We used a machine-learned model to estimate what the named method would give for every value below; these are not calculations or measurements. Some random noise has been added.

For reference, the estimated HSE06 defect-pair binding energy (all species neutral, positive for attraction) for the S_i defect in the first coordination shell of Nb occupying one C site in diamond is 5.8 eV.
The neutral-pair binding energy (positive when the pair is more stable than its separate neutral parts) obtained with estimated HSE06 for interstitial Zr directly beside the Cr_i defect in β-Ga2O3 is -0.9 eV.
Result for the Ba_Ga substitutional defect and the Ti interstitial side by side in wurtzite GaN, estimated HSE06 level, pair binding strength (energy by which the neutral pair lies below its separate neutral constituents): about 3.7 eV.
As for the Zn_i defect next to the Ba_Sn substitutional defect in SnO2 (P42/mnm), the complex binding energy (sum of the two neutral formation energies minus that of the neutral pair) with estimated HSE06 comes out at about 4.4 eV.
Our estimated HSE06 estimate of the complex binding energy (sum of the two neutral formation energies minus that of the neutral pair) for crystalline InGaZnO4, with Ga and Zn ordered in rows containing Ba substituting for In and an extra Ag atom between lattice sites as nearest neighbours is about 2.77 eV.
At the estimated HSE06 level, the neutral-pair binding energy (positive when the pair is more stable than its separate neutral parts) for the V_Sr defect with Bi occupying one O site as its nearest neighbour in SrTiO3 (I4/mcm) is 5.0 eV.
The neutral-pair binding energy (positive when the pair is more stable than its separate neutral parts) that estimated HSE06 assigns to ZrO2 containing interstitial Nb and the Nb_i defect as nearest neighbours is about -0.1 eV.
The estimated HSE06 number for the neutral-state binding energy of Ag at an interstitial site adjacent to the C_Zr substitutional defect in ZrSiO4 (I41/amd) is 2.97 eV.
Property: neutral-pair binding energy; system: a single Ag interstitial in the first coordination shell of a single N atom replacing C in 4H-SiC; estimated HSE06 value: 1.87 eV.
With the estimated HSE06 functional, the binding energy for the F_O substitutional defect as a nearest neighbour of a single Li interstitial in In2O3 (Ia-3) (remark: all defects neutral) works out to about -0.1 eV.
Modelling the nearest-neighbour pair of one Na atom in place of a host Sn atom and the B-on-Sn substitution in rutile SnO2 with estimated HSE06, one finds that the defect-pair binding energy (all species neutral, positive for attraction) is about 2.0 eV.
Estimated HSE06 puts the pair stabilization energy (energy saved by combining two neutral defects into a neutral complex) for substitutional Pt on the In site adjacent to a single Si atom replacing In in bixbyite In2O3 at about -0.68 eV.
Result for the nearest-neighbour configuration of a substitutional In atom and substitutional H on the C site in diamond, estimated HSE06 level, neutral-state binding energy: about 7.1 eV.
Turning to substitutional Ag on the Al site adjacent to interstitial B in zinc-blende AlAs (remark: all defects neutral), the estimated HSE06 defect-defect binding energy amounts to 3.1 eV.
[estimated HSE06] The association energy (energy released on pairing, with all species neutral) for the first-neighbour pair formed by interstitial S and the Al_i defect in zinc-blende GaP is 1.99 eV.
[estimated HSE06] The binding energy (neutral pair relative to its separate neutral parts, positive if bound) for the 1NN complex of one Al atom in an interstitial position with Li at a site normally held by Ce in fluorite CeO2 is about 5.3 eV.
Property: binding energy (energy released when two neutral defects form a neutral pair); system: interstitial Zr paired with B at an interstitial site at nearest-neighbour distance in CeO2 (Fm-3m); estimated HSE06 value: 0.69 eV.
